Predictions of a model fitted to DFT for known or invented materials (not calculations):

| Formula | Symmetry | Case | Method | Remark | Result |
|---|---|---|---|---|---|
| melt-quenched amorphous Se0.41Ge0.31Sb0.28 | - | - | ML-r2SCAN+rVV10 | a learned potential made the glass | ΔE_form -0.06 eV/atom |
| CaFe5O7 | Fmm2 | T = 300 K | ML-DFT-r2SCAN | - | isotopically pure κph 4.2 W m⁻¹ K⁻¹ |
| MgAg2MnHf2O8 | C2/c | - | ML-r2SCAN+U | without LO-TO splitting | maximum zone-center phonon frequency (no LO-TO splitting) 722 cm⁻¹ |
| potassium bifluoride (KHF2) | I4/mcm | substitutional Ba on the K site (BaK), growth conditions most conducive to defect formation | ML-r2SCAN with HSE06 band edges | further charges may be stable | defect formation energy E^f for a mid-gap Fermi level 0.40 eV |
| CdLa2S2F4 | Pmn21 | at 300 K | ML-DFT-r2SCAN | - | isotopically pure κph 1.98 W m⁻¹ K⁻¹ |
| Pt(001) on top of SiO2(100) (rutile type) | - | - | ML-r2SCAN+rVV10 with HSE06 band edges | - | electron barrier height 3.17 eV |
| cubic ScF3(110) grown on rhombohedral RbHoSe2(0001) | - | - | ML-r2SCAN+rVV10 | this method failed a lab check | work per unit area to separate the interface into two free surfaces 0.24 J/m² |
| CuAl5S8 thiospinel | - | T = 300 K | ML-DFT-r2SCAN | - | isotopically pure κph 7.8 W m⁻¹ K⁻¹ |
| Sr2Bi2O2Se3 | C2/m | substitutional N on the O site (NO), growth conditions most conducive to defect formation | ML-r2SCAN with HSE06 band edges | further charges may be stable | defect formation energy E^f for a mid-gap Fermi level 3.02 eV |
| Cs2DyCl5 | Pnma | - | ML-r2SCAN+rVV10 | - | hole mass 5.8 m0 |
| NaZnF3 | Pnma | (001) surface, from the bulk band edges | ML-DFT-r2SCAN | - | ionization potential 7.69 eV |
| BaYSc4Te8 | P3 | - | ML-DFT-r2SCAN | - | free-carrier plasma frequency 1.48 eV |
| Rb3Sm3Al2Sb2Te12 | R-3m | - | ML-DFT-HSE06 | 4f levels left out | predicted bandgap energy 1.59 eV |
| Sc3CuPd3Sn2 | P-43m | - | ML-DFT-r2SCAN | - | free-carrier plasma frequency 3.55 eV |
| cubic Bi4Ge3O12(100) on orthorhombic SrBi2Ta2O9(100) | - | - | ML-r2SCAN+rVV10 with HSE06 band edges | - | valence band discontinuity ΔEv (positive if higher in the film) 0.32 eV |
| Ga0.4375Al0.5625P/Mg0.125Cd0.0625Zn0.8125O heterojunction on a (0001) GaN substrate | - | - | ML-HSE06 with spin–orbit coupling | this method failed a lab check | valence band discontinuity ΔEv (positive if higher in the first layer) 0.44 eV |